| Formula | Method | Remark | Effective work function (EWF) [eV] |
|---|---|---|---|
| Ru3Co gate electrode on a-ZrO2 | ML-r2SCAN meta-GGA | a learned potential made the glass; this method failed a lab check | 4.50 |
| crystalline W3YC4 gate electrode on a-SiO2 | ML-r2SCAN meta-GGA | a learned potential made the glass; this method failed a lab check | 3.76 |
| crystalline Zr3WC4 gate electrode on a-SiO2 | ML-r2SCAN meta-GGA | a learned potential made the glass; this method failed a lab check | 3.82 |
| RhRu gate electrode on a-ZrO2 | ML-r2SCAN meta-GGA | a learned potential made the glass; this method failed a lab check | 4.58 |
| Ga3Pt gate electrode on a-SiO2 | ML-r2SCAN meta-GGA | a learned potential made the glass; this method failed a lab check | 4.16 |
| PtSi gate electrode on a-ZrO2 | ML-r2SCAN meta-GGA | a learned potential made the glass; this method failed a lab check | 4.19 |
| largely disordered NiIr on amorphous HfO2 with 4.5 O/nm² between them | ML-r2SCAN meta-GGA | a learned potential made the glass; this method failed a lab check | 5.34 |
| MoNb gate electrode on a-HfSiO4, with 2 O/nm² at the interface | ML-r2SCAN meta-GGA | a learned potential made the glass; this method failed a lab check | 4.23 |
| largely disordered LaSr gate electrode on a-ZrO2, with 4.5 O/nm² at the interface | ML-r2SCAN meta-GGA | a learned potential made the glass; this method failed a lab check | 3.46 |
| crystalline ReZr gate electrode on a-HfO2, with 2 O/nm² at the interface | ML-r2SCAN meta-GGA | a learned potential made the glass; this method failed a lab check | 3.63 |
| Ba3Ti gate electrode on a-SiO2 | ML-r2SCAN meta-GGA | a learned potential made the glass; this method failed a lab check | 2.82 |
| crystalline ORe gate electrode on a-Al2O3 | ML-r2SCAN meta-GGA | a learned potential made the glass; this method failed a lab check | 4.74 |
| Al3Sn gate electrode on a-ZrO2 | ML-r2SCAN meta-GGA | a learned potential made the glass; this method failed a lab check | 3.67 |
| CaIn on amorphous HfO2 | ML-r2SCAN meta-GGA | a learned potential made the glass; this method failed a lab check | 3.28 |
| Ti3Mo gate electrode on a-Al2O3, with 4.5 O/nm² at the interface | ML-r2SCAN meta-GGA | a learned potential made the glass; this method failed a lab check | 3.79 |
| Os3Ir gate electrode on a-Al2O3 | ML-r2SCAN meta-GGA | a learned potential made the glass; this method failed a lab check | 4.70 |
| Sr3La on amorphous HfSiO4 | ML-r2SCAN meta-GGA | a learned potential made the glass; this method failed a lab check | 3.63 |
| TcW gate electrode on a-Al2O3 | ML-r2SCAN meta-GGA | a learned potential made the glass; this method failed a lab check | 4.12 |
| largely disordered Y3Co gate electrode on a-Al2O3, with 7 O/nm² at the interface | ML-r2SCAN meta-GGA | a learned potential made the glass; this method failed a lab check | 3.09 |
| crystalline MoTi on amorphous Al2O3 with 4.5 O/nm² between them | ML-r2SCAN meta-GGA | a learned potential made the glass; this method failed a lab check | 4.09 |
| largely disordered Ca3Mo gate electrode on a-HfO2 | ML-r2SCAN meta-GGA | a learned potential made the glass; this method failed a lab check | 3.31 |
| Pd3La gate electrode on a-HfO2 | ML-r2SCAN meta-GGA | a learned potential made the glass; this method failed a lab check | 3.96 |
| Pt3Ca gate electrode on a-Al2O3 | ML-r2SCAN meta-GGA | a learned potential made the glass; this method failed a lab check | 3.94 |
| crystalline BeCd on amorphous Al2O3 with 4.5 O/nm² between them | ML-r2SCAN meta-GGA | a learned potential made the glass; this method failed a lab check | 4.04 |
| Cr3W gate electrode on a-HfSiO4 | ML-r2SCAN meta-GGA | a learned potential made the glass; this method failed a lab check | 4.20 |
| Mn3Ir on amorphous Al2O3 | ML-r2SCAN meta-GGA | a learned potential made the glass; this method failed a lab check | 4.51 |
| largely disordered Ag3Hf gate electrode on a-HfO2 | ML-r2SCAN meta-GGA | a learned potential made the glass; this method failed a lab check | 3.69 |
| Rh3Ni on amorphous HfO2 | ML-r2SCAN meta-GGA | a learned potential made the glass; this method failed a lab check | 4.64 |
| largely disordered La3Ta gate electrode on a-ZrO2, with 2 O/nm² at the interface | ML-r2SCAN meta-GGA | a learned potential made the glass; this method failed a lab check | 3.46 |
| crystalline W3Ti gate electrode on a-HfO2 | ML-r2SCAN meta-GGA | a learned potential made the glass; this method failed a lab check | 3.87 |
| crystalline HfTi gate electrode on a-HfSiO4, with 4.5 O/nm² at the interface | ML-r2SCAN meta-GGA | a learned potential made the glass; this method failed a lab check | 3.91 |
| AuOs on amorphous HfSiO4 | ML-r2SCAN meta-GGA | a learned potential made the glass; this method failed a lab check | 4.86 |